Estimates for ideal, clean interfaces

Calculations on Th (100) deposited on cubic HfO₂ (111) with ML-r²SCAN+rVV10 (remark: this method failed a lab check: work of separation) yield a work of interfacial separation of 1.23 J/m^2.

With ML-r²SCAN+rVV10, we obtain for hexagonal NbN (101̄2) deposited on Li₂CeP₂ (0001) (remark: this method failed a lab check: work of separation) a work of interfacial separation of 2.33 J/m^2.

With ML-r²SCAN+rVV10, we obtain for Tm (0001) deposited on BaPd (010) a work of interfacial separation of 1.45 J/m^2.

Calculations on TiH₂ (112) deposited on AgAlTe₂ (110) with ML-r²SCAN+rVV10 (remark: this method failed a lab check: work of separation) yield a work of interfacial separation of 1.02 J/m^2.

With ML-r²SCAN+rVV10, we obtain for I4/mmm Gd2BiO2(001) on R-3 CaSnO3(0001) (remark: this method failed a lab check: work of separation) a work of interfacial separation of 1.89 J/m^2.

With ML-r²SCAN+rVV10, we obtain for Fm-3m Rh2P(110) on Pbam Ru5Si3(110) a work of interfacial separation of 4.35 J/m^2.

Calculations on Ca₄Sb₂O (001) deposited on MgS (100) with ML-r²SCAN+rVV10 yield a work of interfacial separation of 0.39 J/m^2.

With ML-r²SCAN+rVV10, we obtain for Ru₅Si₃ (010) deposited on Co₂FeAl (111) a work of interfacial separation of 4.27 J/m^2.

Calculations on Pm-3m NbIr3(100) on P63/mmc SrAgP(10-14) with ML-r²SCAN+rVV10 (remark: this method failed a lab check: work of separation) yield a work of interfacial separation of 2.82 J/m^2.

With ML-r²SCAN+rVV10, we obtain for Re (101̄0) deposited on Pd (110) a work of interfacial separation of 4.36 J/m^2.

With ML-r²SCAN+rVV10, we obtain for Mo₃Te₄ (101̄1) deposited on K₂PtCl₄ (001) (remark: this method failed a lab check: work of separation) a work of interfacial separation of 0.38 J/m^2.

With ML-r²SCAN+rVV10, we obtain for Pt₃Ge (211) deposited on Sc₂Si₂O₇ (110) (remark: this method failed a lab check: work of separation) a work of interfacial separation of 0.84 J/m^2.

Calculations on Pm-3m MgPd(110) on P63/mmc Nb2GaC(0001) with ML-r²SCAN+rVV10 yield a work of interfacial separation of 3.42 J/m^2.

With ML-r²SCAN+rVV10, we obtain for Ag (100) deposited on NbIr₃ (110) a work of interfacial separation of 3.41 J/m^2.

With ML-r²SCAN+rVV10, we obtain for Ag (100) deposited on Hf₃Si₂ (100) a work of interfacial separation of 2.59 J/m^2.

Calculations on Pm-3m RuAl(100) on Fm-3m CaTe(100) with ML-r²SCAN+rVV10 (remark: this method failed a lab check: work of separation) yield a work of interfacial separation of 2 J/m^2.